* Ba₀.₅Sr₀.₅Hf₀.₂₅Sn₀.₇₅O₃/NaSbO₃ interface, (001) orientation, at the in-plane lattice constant of SrZr₀.₇₅Sn₀.₂₅O₃: an ML model of a dielectric-dependent hybrid+SOC (remark: this method failed a lab check) band offset CBM(second layer) − CBM(first layer) -2.4 eV
* Ba₀.₅Ca₀.₅Zr₀.₇₅Ge₀.₂₅O₃/YAlₓSc₁₋ₓO₃ (x = 0.5) interface, (001) orientation, at the in-plane lattice constant of NaNbO₃: an ML model of a dielectric-dependent hybrid+SOC (remark: this method failed a lab check) band offset CBM(second layer) − CBM(first layer) 1.5 eV
* NaSbO₃/K₀.₅Ag₀.₅Ta₀.₂₅Nb₀.₇₅O₃ interface, (001) orientation, at the in-plane lattice constant of Ba₀.₅Ca₀.₅TiO₃: an ML model of a dielectric-dependent hybrid+SOC (remark: this method failed a lab check) band offset CBM(second layer) − CBM(first layer) 0.6 eV
* β-AlInₓGa₁₋ₓO₃ (x = 0.25)/β-AlGaO₃ interface, (010) orientation, at the in-plane lattice constant of β-In₀.₇₅Ga₁.₂₅O₃: an ML model of a dielectric-dependent hybrid+SOC (remark: this method failed a lab check) band offset CBM(second layer) − CBM(first layer) 0.3 eV
* β-(AlₓGa₁₋ₓ)₂O₃ (x = 0.125)/β-(InₓGa₁₋ₓ)₂O₃ (x = 0.25) interface, (2̄01) orientation, at the in-plane lattice constant of β-Al₀.₅In₀.₅GaO₃: an ML model of a dielectric-dependent hybrid+SOC (remark: this method failed a lab check) band offset CBM(second layer) − CBM(first layer) -0.2 eV
* CaSnO₃/SrSnO₃ interface, (001) orientation, at the in-plane lattice constant of GdScO₃: an ML model of a dielectric-dependent hybrid+SOC (remark: this method failed a lab check) band offset CBM(second layer) − CBM(first layer) -0.3 eV
* AgNbO₃/BiGaO₃ interface, (001) orientation, at the in-plane lattice constant of CaZr₀.₅Ge₀.₅O₃: an ML model of a dielectric-dependent hybrid+SOC (remark: this method failed a lab check) band offset CBM(second layer) − CBM(first layer) 1.2 eV
* β-(AlₓGa₁₋ₓ)₂O₃ (x = 0.375)/β-Al₀.₅In₀.₂₅Ga₁.₂₅O₃ interface, (2̄01) orientation, at the in-plane lattice constant of β-Ga₂O₃: an ML model of a dielectric-dependent hybrid+SOC (remark: this method failed a lab check) band offset CBM(second layer) − CBM(first layer) -0.3 eV
* LaAlO3/LaAl0.75Sc0.25O3 on SrTiO3(001): an ML model of a dielectric-dependent hybrid+SOC (remark: this method failed a lab check) band offset CBM(second layer) − CBM(first layer) 0.5 eV
* Ba₀.₅Sr₀.₅Zr₀.₂₅Hf₀.₇₅O₃/KTaO₃ interface, (001) orientation, at the in-plane lattice constant of LaScO₃: an ML model of a dielectric-dependent hybrid+SOC (remark: this method failed a lab check) band offset CBM(second layer) − CBM(first layer) -1.9 eV
* AgNbO₃/PbTiO₃ interface, (001) orientation, at the in-plane lattice constant of KTa₀.₅Sb₀.₅O₃: an ML model of a dielectric-dependent hybrid+SOC (remark: this method failed a lab check) band offset CBM(second layer) − CBM(first layer) 0.5 eV
* LaScO3/Y0.5Bi0.5ScO3 on YLuO3(001): an ML model of a dielectric-dependent hybrid+SOC (remark: this method failed a lab check) band offset CBM(second layer) − CBM(first layer) -1.2 eV
* PbTiO₃/SrZrO₃ interface, (001) orientation, at the in-plane lattice constant of Sr₀.₅Pb₀.₅Zr₀.₅Sn₀.₅O₃: an ML model of a dielectric-dependent hybrid+SOC (remark: this method failed a lab check) band offset CBM(second layer) − CBM(first layer) 2.1 eV
* PbSn0.25Ti0.75O3/KTaO3 on NaTaO3(001): an ML model of a dielectric-dependent hybrid+SOC (remark: this method failed a lab check) band offset CBM(second layer) − CBM(first layer) 0.1 eV
* AgNbO3/AgSbO3 on AgTaO3(001): an ML model of a dielectric-dependent hybrid+SOC (remark: this method failed a lab check) band offset CBM(second layer) − CBM(first layer) -1.4 eV
* KTaO3/BiInO3 on KNbO3(001): an ML model of a dielectric-dependent hybrid+SOC (remark: this method failed a lab check) band offset CBM(second layer) − CBM(first layer) 0.7 eV
* BiAl0.75Sc0.25O3–Sr0.5Ca0.5TiO3 heterointerface on KNbO3(001): an ML model of a dielectric-dependent hybrid+SOC (remark: this method failed a lab check) band offset CBM(second layer) − CBM(first layer) 0.0 eV
* BiAl0.25Sc0.75O3–Ba0.5Pb0.5Zr0.75Ge0.25O3 heterointerface on KTaO3(001): an ML model of a dielectric-dependent hybrid+SOC (remark: this method failed a lab check) band offset CBM(second layer) − CBM(first layer) 0.7 eV
* β-(AlₓIn₁₋ₓ)₂O₃ (x = 0.75)/β-(AlₓGa₁₋ₓ)₂O₃ (x = 0.75) interface, (001) orientation, at the in-plane lattice constant of β-Ga₂O₃: an ML model of a dielectric-dependent hybrid+SOC (remark: this method failed a lab check) band offset CBM(second layer) − CBM(first layer) 0.4 eV
* β-AlInₓGa₁₋ₓO₃ (x = 0.25)/β-Al₀.₇₅In₀.₅Ga₀.₇₅O₃ interface, (2̄01) orientation, at the in-plane lattice constant of β-AlGaO₃: an ML model of a dielectric-dependent hybrid+SOC (remark: this method failed a lab check) band offset CBM(second layer) − CBM(first layer) -0.5 eV
* AgTaₓNb₁₋ₓO₃ (x = 0.25)/La₀.₅Bi₀.₅Lu₀.₅Y₀.₅O₃ interface, (001) orientation, at the in-plane lattice constant of SrTiO₃: an ML model of a dielectric-dependent hybrid+SOC (remark: this method failed a lab check) band offset CBM(second layer) − CBM(first layer) 1.8 eV
* NaₓAg₁₋ₓNbO₃ (x = 0.5)/CaSnO₃ interface, (001) orientation, at the in-plane lattice constant of BaTi₀.₂₅Ge₀.₇₅O₃: an ML model of a dielectric-dependent hybrid+SOC (remark: this method failed a lab check) band offset CBM(second layer) − CBM(first layer) 1.0 eV
* PbTiO3/K0.5Ag0.5TaO3 on NdScO3(001): an ML model of a dielectric-dependent hybrid+SOC (remark: this method failed a lab check) band offset CBM(second layer) − CBM(first layer) 0.3 eV
* β-Ga₂O₃/β-(AlₓGa₁₋ₓ)₂O₃ (x = 0.625) interface, (2̄01) orientation, at the in-plane lattice constant of β-Al₁.₂₅Ga₀.₇₅O₃: an ML model of a dielectric-dependent hybrid+SOC (remark: this method failed a lab check) band offset CBM(second layer) − CBM(first layer) 1.1 eV